Estimates, from a fitted model

Y2Se3 / ML-estimated enthalpy of formation / -2.12 eV/atom

Mg3WO6's ML-estimated incompressibility is 170 GPa.

The ML-estimated ion-clamped dielectric constant of CuO4Se is usually quoted as 3.38.

Specification: ML-estimated elastic constant C11 of GdKO2, 179 GPa

Recall: the ML-estimated polycrystalline bulk modulus of BaCl7HSr3 is 34 GPa.

ML-estimated band gap [AsGaO6Sr2] = 3.70 electron-volts

K2As2GeSe3Te3's ML-estimated band gap E_g is 1.34 eV.

Here we consider Al5O12Sm3, which has an ML-estimated thermal conductivity of 7.8 W/(m K).

Caption: CaCl3Mn unit cell. ML-estimated characteristic Debye temperature: 260 K.

CsH7Sm2 (ML-estimated band gap: 3.4 eV)

GaIK6Te4 displays an ML-estimated energy gap of 2.36 eV.

At 300 K, W0.9Ti0.1 has an ML-estimated Debye θ of 374 kelvins.

In AgCdInSe3 the ML-estimated modulus of rigidity is 14.2 GPa at room temperature.

Cs3Ce0.4La0.6F6 (RT): ML-estimated bandgap = 4.9 eV

We study Nb4O18RbV3, whose ML-estimated band-gap energy is 3.2 eV.

Correction: the ML-estimated refractive index of CaHo2CuO5 (space group Pnma) is 2.06.